# Learned estimates of DFT results for materials that may not exist

ML-r²SCAN+U gives VCr₁₆FePO₂₈ (C2/c, monoclinic) a shear modulus of 99 GPa. ML-r2SCAN gives Na₃OCl (Pnma, orthorhombic) a shear modulus of 19.4 GPa.